# Surrogate-model predictions

[ML-DFT (r2SCAN)] PtZr₃S (space group No. 63): estimated Eg^SOC = 0.0 eV
[ML-r²SCAN+rVV10] SnLuO₃ (space group No. 62): estimated Eg^SOC = 0.5 eV